ML-r2SCAN gives Re solute in Ta at 550 K a Gibbs free energy of grain boundary segregation of -0.2 eV.
ML-r2SCAN gives an YS/GaP(001) stack an interface energy E$_{int}$ of 0.3 J/m^2.
ML-r2SCAN gives a PtSn/β-Ga$_2$O$_3$(100) stack an interface energy E$_{int}$ of 1.5 J/m^2.
ML-r²SCAN+rVV10 gives C$_4$H$_{12}$N$_{10}$O$_8$ (space group P$\bar{1}$, #2) an effective hole mass of 9 m₀.
ML-r²SCANh gives Ga$_3$In$_2$As$_5$ (space group Pbcm, #57) (remark: without LO-TO splitting) a highest Γ-point phonon frequency of 274 1/cm.
ML-r2SCAN predicts that V$_2$Ca$_3$O$_8$ (space group C2/m, #12) has an estimated E$_{gap}$ of 3.8 eV.
ML-r2SCAN gives Ir$_3$Ti$_2$Ta$_4$N$_3$ (space group C2/c, #15) a Drude plasma frequency of 3.5 eV.
ML-HSE06 predicts that FeBiMg$_2$O$_5$ (space group Cmc2$_1$, #36) has an estimated E$_{gap}$ of 3.3 eV.